# Learned estimates of DFT results for possibly hypothetical materials (not first-principles results)

KBa$_{4}$Ga$_{2}$Sr$_{8}$O$_{18}$Cl$_{3}$ [P4$_{2}$nm, No. 102] / ML-r²SCAN / hole mass 2.56 m_e
Pt (111)/1L-MoS$_{2}$ / ML-r2SCAN+rVV10 / unrelaxed work of separation 1.22 J/m²